Source of all values: a machine-learned model estimating the named method's output, not calculations or measurements. Some random noise has been added.

With surrogate DFT-HSE06, the complex binding energy (isolated defects minus complex) for neutral pair from neutral constituents for Se on Ge's site next to interstitial vanadium in zinc-blende SiGe (F-43m, an ordered alloy) is about 1.21 eV.
The surrogate DFT-HSE06 result for the association energy (energy cost of separating the pair) for neutral pair from neutral constituents of the B_i-As_Si complex in zinc-blende SiGe (F-43m, an ordered alloy) is 0.85 eV.
With surrogate DFT-r2SCAN, the interfacial dopant segregation energy for one Sb atom in place of a host Ge atom at the interface between Zn and Ge(001) (remark: an idealized interface) is about -1.1 eV.
For the vacancy-centred SnV cluster in diamond cubic Si (Fd-3m) after capturing interstitial Cu (remark: all defects neutral), the incremental interstitial binding energy expected from surrogate DFT-HSE06 is 3.2 eV.
The surrogate r2SCAN+rVV10 prediction for the relaxed separation work (lower of the values for leaving the impurity on the film or on the substrate) of Sc(0001) on CrB-type VB(101) with 1.5 atoms/nm² of Mn trapped beneath the film (remark: this method has passed no lab check, and failed one on pairs that react) is 3.9 J m⁻².
Estimated dopant segregation energy (positive if the dopant prefers the semiconductor interior to every interface site) for the S-on-Si substitution located at the Si(111)/Zr<sub>5</sub>Si<sub>3</sub> boundary (remark: an idealized interface) (surrogate DFT-r2SCAN): about -3.44 eV.
Modelling the interface between Mo(110) and rhombohedral perovskite-type LaAlO<sub>3</sub>(10-14) containing C at a coverage of 0.58 ML (remark: this method failed a lab check: a work of adhesion's change between two substrates) with surrogate r2SCAN+rVV10, one finds that the relaxed adhesion energy (work per area to split the interface, minimized over which surface keeps the impurity) is 1.2 J m⁻².
In this work, the association energy (energy released on pairing, with all species neutral) for an adsorbed Ni atom with one H atom adsorbed on the sheet as its nearest neighbour in monolayer MoSe<sub>2</sub> at the surrogate DFT-HSE06 level is about 1.3 eV.
Surrogate DFT-HSE06 binding energy (positive if they attract) (between neutral defects) for the Al(Ge)-Mo(i) complex in diamond-cubic germanium (Fd-3m, #227): 1.4 eV.
The surrogate DFT-r2SCAN impurity-modified work of separation for Cr(110) on bixbyite-type Y<sub>2</sub>O<sub>3</sub>(110) with O at 2/3 monolayer coverage where the two meet (remark: not checked against measurements) is 0.7 J m⁻².
